# Predictions of a model fitted to DFT (not calculations)

We ran ML-r2SCAN with HSE06 band edges on a magnesium antisite on the mercury site in Hg2MgSe3 (Imm2, no. 44) (Δμ at the growth limit of lowest defect ΔHf) (remark: further charges may be stable) and found that its formation energy with Fermi level at valence band top (charge +2) is 0.82 eV. When Y3ONTe2 (C2/m, no. 12) is calculated with ML-r2SCAN, the Poisson ratio is 0.268. We ran ML-r2SCAN on MgGa2TiO6 (P21) and found that its density is 4.98 g/cm³. When Al4Fe7Rh (Immm, no. 71) is calculated with ML-r2SCAN, the Young's modulus is 178 GPa.